Q: What does an ML model of a dielectric-dependent hybrid with spin–orbit coupling give for Bi0.5La0.5ScO3/Sr0.5Ba0.5TiO3, pseudomorphic on LSAT(001) (remark: this method failed a lab check)?
A: The hole barrier from the first layer into the second is 0.88 eV.

Q: What does ML-r²SCAN+rVV10 give for the (210) surface plane of AsGeSe [Pnna]?
A: The ionization potential is 5.69 eV.

Task: estimate the ML-r2SCAN result for the (10-1) surface plane of Ge2Na2Te3 [C2/m].
Answer: ionization potential 4.41 eV

Q: What does ML-r²SCAN, quasi-harmonic to first order give for Ba3Ca2O20V2Zr5 [Pmc21]?
A: The mean linear thermal expansion at 300 K by r2SCAN is 9.1 10⁻⁶/K.

Task: estimate the ML-r²SCAN and HSE06 result for GaLi3O5Si [Pna21].
Answer: electronic permittivity 2.68

Q: What does ML-RPBE give for the (30-31) surface plane of MoSi6Ta2 [P6222]?
A: The adsorption energy of CH3 by RPBE is 0.32 eV.

Task: estimate the ML-HSE06 result for Pm6Sn3As2 [I4/mmm] (remark: 4f levels left out).
Answer: predicted band gap 0.00 eV

Q: What does ML-r²SCAN+rVV10 give for tetragonal HfO2(101) on top of rhombohedral MgB9N(10-11) (remark: this method failed a lab check)?
A: The work of separation is 2.22 J/m².

Task: estimate the ML-r²SCAN+rVV10 result for cubic Cu(111) on top of orthorhombic Bi2TeO6(010) (remark: this method failed a lab check).
Answer: work of separation 1.63 J/m²

Q: What does ML-r²SCAN with HSE06 band edges give for the point defect W_Nb in SrNb2O6 (strontium metaniobate) [Fm-3m] (remark: further charges may be stable)?
A: The transition level above valence band (+1/0) is 2.96 eV.

Task: estimate the ML-r²SCAN+rVV10 with HSE06 band edges result for the point defect Eu_Hg in ordered Hg0.5Cd0.5S [Pna21] (in the growth environment that most promotes this defect) (remark: further charges may be stable).
Answer: formation energy with Fermi level in mid gap 0.83 eV

Q: What does an ML model of a learned potential give for amorphous Ge0.2Te0.23Se0.49S0.08?
A: The density is 4.27 g/cm³.

Task: estimate the ML-r2SCAN result for Cr in Ni at 550 K.
Answer: free energy of segregation to grain boundaries -0.18 eV

Q: What does ML-r2SCAN give for the (110) surface of Cs2CdFe(CN)6 [Fm-3m]?
A: The surface energy is 0.47 J/m².

Task: estimate the ML-HSE06 result for LaLuY2Te6 [Cmc21].
Answer: predicted band gap 1.34 eV

Task: estimate the ML-r²SCAN+rVV10 with HSE06 band edges result for the orthorhombic ZnSiN2(010)/cubic GaAs(100) heterointerface.
Answer: valence offset (film less substrate) -1.78 eV